formula & symmetry & system & theory & remark & result \\
\hline
Sm2Rh3Mn & Pmm2 & (010) surface & ML-r2SCAN & - & work function 3.44 eV \\
film of hexagonal Nb2AlC(0001) on orthorhombic TiP2S6(100) & - & - & ML-r2SCAN+rVV10 with HSE06 band edges & this method failed a lab check & electron barrier 0.82 eV \\
amorphous Cu81Nb15Ta4 oxide & - & - & ML-r2SCAN+rVV10 & a learned potential made the glass & formation energy -1.63 eV/atom \\
Si0.15625Ge0.84375/In0.3125Al0.6875As0.75P0.25 on GaAs(110) & - & - & ML-HSE06 + SOC & this method failed a lab check & hole barrier from the first layer into the second 0.87 eV \\